ML estimates (not simulated directly)

Crystal	Symmetry	Theory	HSE06 electronic dielectric constant
Ba2Ra2Ni3O9	P63/mmc	ML-HSE06, on the structure from r2SCANh	4.7